## Pm-3m VRh3(100) on P-43m Cu3VSe4(100)
ML-r²SCAN+rVV10 with HSE06 band edges results
remark: this method failed a lab check
electron barrier: 0.62 eV

## FeGaTi2 (P4/mmm, no. 123)
ML-r2SCAN results
resistivity at 300 K: 32.8 μΩ cm